Predictions of a model fitted to DFT for possibly hypothetical materials (not calculations):

ML-r2SCAN meta-GGA predicts that trigonal gallium aluminum oxide (Ga₄Al₂O₉) (P3̄c1) has an E_ZPE of 79 meV per atom.
ML-r2SCAN meta-GGA predicts that orthorhombic strontium neodymium gallium oxide (SrNdGaO₄) (Cmcm) has an E_ZPE of 55.5 meV per atom.
ML-r²SCAN+rVV10 predicts that monoclinic Mg₂Se₃TeZn₂ (C2) has an E_ZPE of 31.0 meV per atom.
ML-r2SCAN meta-GGA predicts that hexagonal CF₂O₃SrZn (P6₃/m) has an E_ZPE of 80 meV per atom.
ML-r2SCAN meta-GGA gives monoclinic C₃Na₃O₉Y (P2₁) an E_ZPE of 96 meV per atom.
ML-r2SCAN meta-GGA gives hexagonal lanthanum manganese germanide (La₂Mn₃Ge) (P6₃/mmc) an E_ZPE of 22.9 meV per atom.
ML-r2SCAN meta-GGA predicts that monoclinic Ca₇F₁₀N₂Zn (P2₁/m) has an E_ZPE of 48.2 meV per atom.
ML-r2SCAN meta-GGA gives tetragonal potassium nickel oxide (KNiO₂) (I4̄2d) an E_ZPE of 54.5 meV per atom.
ML-r2SCAN meta-GGA predicts that cubic Sc-Sn compound ScSn₃ (Pm3̄m) has an E_ZPE of 18.7 meV per atom.
ML-r2SCAN meta-GGA predicts that hexagonal BBi₃O₉W (P6₃) has an E_ZPE of 69.5 meV per atom.
ML-r²SCAN+rVV10 gives Na2PtF6 (R-3) an E_ZPE of 52.2 meV per atom.
ML-r2SCAN meta-GGA gives rhombohedral potassium indium selenide (KInSe₂) (R3̄m) an E_ZPE of 22.0 meV per atom.
ML-r2SCAN meta-GGA predicts that trigonal Ag-Al compound Ag₇Al₂ (P3̄m1) has an E_ZPE of 23.5 meV per atom.
ML-r2SCAN meta-GGA predicts that Lu3Sc3Ga2Co3Si6 (C2/m) has an E_ZPE of 40.1 meV per atom.
ML-r2SCAN meta-GGA gives KYbF4 (I41/a) an E_ZPE of 43.4 meV per atom.
ML-r2SCAN meta-GGA gives monoclinic O₆SbSr₂Y (P2₁/c) an E_ZPE of 58.1 meV per atom.
ML-r2SCAN meta-GGA gives tetragonal rubidium beryllium tin telluride (Rb₂BeSnTe₄) (I4̄2m) an E_ZPE of 23.4 meV per atom.
ML-r²SCAN+U gives La5MnTePtO14 (P63/mmc) an E_ZPE of 59.1 meV per atom.
ML-r2SCAN meta-GGA predicts that rhombohedral chromium zirconium telluride (Cr₃ZrTe₆) (R3) has an E_ZPE of 24.6 meV per atom.
ML-r²SCAN+rVV10 predicts that RbTlTe2 (I-42d) has an E_ZPE of 13.9 meV per atom.
ML-r2SCAN meta-GGA gives rhombohedral tantalum titanium chromium silicide (Ta₃Ti₄CrSi₅) (R3̄m) an E_ZPE of 47.1 meV per atom.
ML-r²SCAN+U gives triclinic Ba₂CoMnO₁₀PtRb₄ (P1̄) an E_ZPE of 49.8 meV per atom.
ML-r2SCAN meta-GGA gives trigonal silver iridium vanadium oxide (AgIrVO₆) (P3̄1c) an E_ZPE of 65.0 meV per atom.
ML-r2SCAN meta-GGA gives Ba2CuTe3 (P1) an E_ZPE of 16.6 meV per atom.
ML-r²SCAN+U gives tetragonal As₂BaCoO₅ (I4/mcm) an E_ZPE of 57.2 meV per atom.
ML-r2SCAN meta-GGA predicts that monoclinic francium tungsten oxide (FrWO₄) (P2/c) has an E_ZPE of 62.5 meV per atom.
ML-r²SCAN+rVV10 gives Zn2CdHgTeSe3 (P-1) an E_ZPE of 23.2 meV per atom.
ML-r2SCAN meta-GGA predicts that tetragonal barium lanthanum palladium oxide (BaLaPdO₄) (I4mm) has an E_ZPE of 45.8 meV per atom.
ML-r²SCAN+rVV10 gives triclinic In₂SSe₃Zn (P1) an E_ZPE of 28.9 meV per atom.
ML-r²SCAN+U predicts that trigonal strontium manganese titanium oxide (Sr₃Mn₂TiO₉) (P3̄m1) has an E_ZPE of 63.1 meV per atom.
ML-r2SCAN meta-GGA gives ZrSc3Ti8O7 (P21/c) an E_ZPE of 58.2 meV per atom.
ML-r²SCAN+rVV10 predicts that trigonal AgCd₃P₃Sb₂ (P3m1) has an E_ZPE of 26.6 meV per atom.